Machine-learning estimates for known or invented materials (not first-principles results):

CdCa<sub>2</sub>O<sub>3</sub> (space group F-43m, No. 216), point defect La<sub>Ca</sub> / ML-DFT-HSE06 (remark: further charges may be stable) / (0/+) CTL above the VBM 3.21 eV
ordered AgIn<sub>0.125</sub>Al<sub>0.875</sub>S<sub>2</sub> (space group I-4, No. 82), point defect La<sub>Al</sub> / ML-r2SCAN with HSE06 band edges (remark: further charges may be stable) / (0/+) CTL above the VBM 0.39 eV
ordered PbZr<sub>0.5</sub>Ti<sub>0.5</sub>O<sub>3</sub> (space group P4mm, No. 99), point defect H<sub>i</sub> / ML-r2SCAN with HSE06 band edges (remark: further charges may be stable) / (0/+) CTL above the VBM 2.92 eV
In<sub>6</sub>TeO<sub>12</sub> (space group R-3, No. 148), point defect Ge<sub>In</sub> / ML-r2SCAN with HSE06 band edges (remark: further charges may be stable) / (0/+) CTL above the VBM 2.87 eV
ordered In<sub>0.75</sub>Al<sub>0.25</sub>N (space group Cm, No. 8), point defect Sn<sub>In</sub> / ML-DFT-HSE06 (remark: further charges may be stable) / (0/+) CTL above the VBM 1.38 eV
orthorhombic BaGeO<sub>3</sub>, point defect N<sub>O</sub> / ML-DFT-HSE06 (remark: further charges may be stable) / (0/+) CTL above the VBM 1.67 eV
WRaO<sub>4</sub> (space group P2<sub>1</sub>/c, No. 14), point defect V<sub>O</sub> / ML-DD-RSH-CAM (remark: further charges may be stable) / (0/+) CTL above the VBM 4.86 eV
HgLi<sub>2</sub>P<sub>4</sub>O<sub>12</sub> (space group P2<sub>1</sub>/c, No. 14), point defect P<sub>Li</sub> / ML-r2SCAN with HSE06 band edges (remark: further charges may be stable) / (0/+) CTL above the VBM 3.34 eV
SiC (space group F-43m, No. 216), point defect Al<sub>Si</sub> / ML-DFT-HSE06 (remark: further charges may be stable) / (0/+) CTL above the VBM 0.01 eV
Sc4C3 (space group I-43d), interstitial H / ML-r2SCAN with HSE06 band edges (remark: further charges may be stable) / (0/+) CTL above the VBM 0.89 eV
MgZn2Se3 (space group Cc), Fe on Mg's site / ML-r2SCAN with HSE06 band edges (remark: further charges may be stable) / (0/+) CTL above the VBM 0.87 eV
orthorhombic CaGe<sub>2</sub>O<sub>5</sub>, point defect Cu<sub>Ca</sub> / ML-r2SCAN with HSE06 band edges (remark: further charges may be stable) / (0/+) CTL above the VBM 1.00 eV
BaO<sub>2</sub> (space group C2/c, No. 15), point defect C<sub>O</sub> / ML-DFT-HSE06 (remark: further charges may be stable) / (0/+) CTL above the VBM 1.61 eV
Cu2TiSiS4 (space group Pmn21), Mg on Cu's site / ML-DFT-HSE06 (remark: further charges may be stable) / (0/+) CTL above the VBM 1.17 eV
IrSc3O6 (space group P-1), Sc on Ir's site / ML-DD-RSH-CAM (remark: further charges may be stable) / (0/+) CTL above the VBM 0.75 eV
HfBaN<sub>2</sub> (space group P4/nmm, No. 129), point defect S<sub>N</sub> / ML-r2SCAN with HSE06 band edges (remark: further charges may be stable) / (0/+) CTL above the VBM 2.27 eV
MoZrBaN<sub>4</sub> (space group P2<sub>1</sub>/m, No. 11), point defect Li<sub>i</sub> / ML-r2SCAN with HSE06 band edges (remark: further charges may be stable) / (0/+) CTL above the VBM 2.66 eV
MgSO4 (space group Cmcm), F on O's site / ML-DFT-HSE06 (remark: further charges may be stable) / (0/+) CTL above the VBM 3.47 eV
Hf<sub>2</sub>Al<sub>2</sub>Ca<sub>2</sub>O<sub>9</sub> (space group Pbcn, No. 60), point defect N<sub>O</sub> / ML-r2SCAN with HSE06 band edges (remark: further charges may be stable) / (0/+) CTL above the VBM 1.59 eV
ordered InAs<sub>0.5</sub>P<sub>0.5</sub> (space group I-42d, No. 122), point defect V<sub>As</sub> / ML-DFT-HSE06 (remark: further charges may be stable) / (0/+) CTL above the VBM 0.87 eV
ZrSnO4 (space group I41/a), interstitial O / ML-r2SCAN with HSE06 band edges (remark: further charges may be stable) / (0/+) CTL above the VBM 1.23 eV
TaOBr<sub>3</sub> (space group P4<sub>2</sub>/mnm, No. 136), point defect Li<sub>O</sub> / ML-DD-RSH-CAM (remark: further charges may be stable) / (0/+) CTL above the VBM 3.11 eV
Ta<sub>2</sub>MgO<sub>6</sub> (space group P4<sub>2</sub>/mnm, No. 136), point defect Ta<sub>i</sub> / ML-r2SCAN with HSE06 band edges (remark: further charges may be stable) / (0/+) CTL above the VBM 3.77 eV
Cd<sub>6</sub>ZnCaTe<sub>8</sub> (space group P-43m, No. 215), point defect Te<sub>Ca</sub> / ML-r2SCAN+rVV10 with HSE06 band edges (remark: further charges may be stable) / (0/+) CTL above the VBM 0.54 eV
Ta<sub>3</sub>LaO<sub>9</sub> (space group C2/m, No. 12), point defect Co<sub>Ta</sub> / ML-DD-RSH-CAM (remark: further charges may be stable) / (0/+) CTL above the VBM 0.97 eV
CuSr<sub>2</sub>O<sub>2</sub>Br (space group R-3m, No. 166), point defect Sr<sub>Cu</sub> / ML-r2SCAN with HSE06 band edges (remark: further charges may be stable) / (0/+) CTL above the VBM 3.44 eV
BeSiN<sub>2</sub> (space group I-42d, No. 122), point defect Co<sub>Be</sub> / ML-DFT-HSE06 (remark: further charges may be stable) / (0/+) CTL above the VBM 1.31 eV
SiMn<sub>2</sub>O<sub>5</sub> (space group Cmce, No. 64), point defect Si<sub>i</sub> / ML-DFT-HSE06 (remark: further charges may be stable) / (0/+) CTL above the VBM 2.52 eV
Mg<sub>3</sub>Te<sub>2</sub>Se (space group Cc, No. 9), point defect I<sub>Te</sub> / ML-r2SCAN+rVV10 with HSE06 band edges (remark: further charges may be stable) / (0/+) CTL above the VBM 3.18 eV
CdBi<sub>2</sub>Te<sub>4</sub> (space group R-3m, No. 166), point defect Li<sub>Cd</sub> / ML-DFT-HSE06 (remark: further charges may be stable) / (0/+) CTL above the VBM 0.01 eV
Ga<sub>2</sub>MgGe<sub>2</sub>TeAs<sub>4</sub> (space group P1, No. 1), point defect V<sub>Ga</sub> / ML-r2SCAN with HSE06 band edges (remark: further charges may be stable) / (0/+) CTL above the VBM 0.36 eV
orthorhombic BaInF5 (space group P2_12_12_1, orthorhombic), point defect F_i / ML-r2SCAN with HSE06 band edges (remark: further charges may be stable) / (0/+) CTL above the VBM 1.51 eV